A fitted model's guesses for real and hypothetical materials

According to ML-r2SCAN+rVV10 with HSE06 band edges, Sr_Sn in ordered Sn0.125Ge0.875Te (space group No. 160) (in the growth limit that most favours this defect) (remark: further charges may be stable) has a formation energy with Fermi level in mid gap of 0.66 eV.